ML-r2SCAN gives a-Ta0.45Lu0.38Hf0.17O2.04 (remark: a learned potential made the glass) a static dielectric constant of 17.2.
ML-r2SCAN predicts that LaZrTi4GeP [I-42m, tetragonal] has a predicted VBM–CBM gap of 0.00 eV.
ML-r2SCAN+rVV10 with HSE06 band edges gives V(110)/1L-PtS2 (remark: this method failed a lab check) a Schottky barrier to the conduction band of 1.86 eV.
ML-r2SCAN+rVV10 predicts that Sn(100) bonded to B-terminated AlB2(10−14) (remark: this method failed a lab check) has a work of interfacial separation per unit area of 1.35 J/m^2.
ML-HSE06 + SOC gives the Zn0.3125Cd0.6875Te/Hg0.5Mg0.5Se0.4375Te0.5625 heterojunction, pseudomorphic on CdTe(001) (remark: this method failed a lab check) a CBO (Hg0.5Mg0.5Se0.4375Te0.5625 relative to Zn0.3125Cd0.6875Te) of -0.53 eV.
ML-r2SCAN predicts that TaCoB(112) [Pnma, orthorhombic] has a workfunction of 4.58 eV.
ML-r2SCAN+rVV10 with HSE06 band edges gives Al at the Sn position (Al_Sn) in chalcopyrite-type ZnSnSb2 (remark: further charges may be stable) a trap level E_t − E_v (0/−) of 0.01 eV.
ML-r2SCAN+rVV10 predicts that Y6C3Te2 [C2/m, monoclinic] has a predicted VBM–CBM gap of 0.00 eV.
ML-r2SCAN predicts that a largely disordered Zn3Nb gate on a-HfSiO4 (remark: a learned potential made the glass) has an unrelaxed W_ad of 1.40 J/m^2.
ML-r2SCAN predicts that a neutral vacancy on the Nb sublattice (V_Nb) in NbFe [Fd-3m, cubic] (Nb-rich) has an E_form of 2.49 eV.
ML-r2SCAN gives CaCrF5 [R-3m] a predicted VBM–CBM gap of 3.10 eV.
ML-r2SCAN predicts that Ag2Sn2Ge3P6 [I-42m] (remark: without LO-TO splitting) has a highest optical phonon frequency at Γ of 377 cm^-1.
ML-r2SCAN+rVV10 predicts that NaAsS2(001) [C2/c, monoclinic] has a γ_surf of 0.29 J/m^2.
ML-r2SCAN gives LiZr2N3 [I4/mmm, tetragonal] a bulk modulus K of 179 GPa.
ML-r2SCAN gives Nb3GaSi(131) [Cmmm, orthorhombic] a γ_surf of 2.41 J/m^2.
ML-r2SCAN gives Cu2Co2RhIrGa2 [P-4m2, tetragonal] a G-modulus of 69 GPa.
ML-r2SCAN gives SmMgGe [P6/m] a G-modulus of 49 GPa.
ML-HSE06 gives AlVP14 [Pnma] a predicted VBM–CBM gap of 1.26 eV.
ML-r2SCAN predicts that YZr2Ru5B2 [Pmmn] has a predicted VBM–CBM gap of 0.00 eV.
ML-r2SCAN gives ThC [Fm-3m, cubic] an intrinsic resistivity at 300 K of 59 μΩ cm.
ML-HSE06 + SOC gives the MgS0.375Se0.625/Al0.5Ga0.5As heterojunction, pseudomorphic on GaAs(001) (remark: this method failed a lab check) a VBO (MgS0.375Se0.625 relative to Al0.5Ga0.5As) of -1.80 eV.
ML-r2SCAN predicts that Ta2Ag2PtRh [Pnma, orthorhombic] has a bulk modulus K of 185 GPa.
ML-r2SCAN+rVV10 predicts that amorphous Ge42S48Te10 (remark: a learned potential made the glass) has a density of 3.68 g/cm^3.
ML-r2SCAN+rVV10 gives W(110) bonded to ThO2(111) (remark: this method failed a lab check) a work of interfacial separation per unit area of 1.54 J/m^2.
ML-HSE06 predicts that BeGa2O4 [I-42d] has a static dielectric constant ε_0 of 7.8.
ML-r2SCAN+rVV10 gives a-Zr0.41Hf0.39Ti0.2Ox (remark: a learned potential made the glass) an energy of formation ΔE_f of -3.62 eV atom⁻¹.
ML-r2SCAN with HSE06 band edges gives a film of ScCo on Ge(100) (remark: this method failed a lab check) a Schottky barrier to the conduction band of 0.26 eV.
ML-r2SCAN+D3 gives amorphous Sb16Ge15As69 (remark: a learned potential made the glass) a predicted band gap E_g excluding band-tail states of 1.25 eV.
ML-r2SCAN+rVV10 predicts that Rb2WS4(001) [Pnma, orthorhombic] has a γ_surf of 0.22 J/m^2.
ML-r2SCAN with HSE06 band edges gives a film of CaSn3 on SiGe(100) (remark: this method failed a lab check) a Schottky barrier to the conduction band of 0.46 eV.
ML-r2SCAN gives Ca2BeSnO5 [Cmc2_1, orthorhombic] a ΔH_f of -2.70 eV atom⁻¹.
ML-HSE06 + SOC gives the GaAs0.1875P0.8125/In0.25Al0.75As heterojunction, pseudomorphic on AlAs0.1875P0.8125(001) (remark: this method failed a lab check) a VBO (GaAs0.1875P0.8125 relative to In0.25Al0.75As) of -0.18 eV.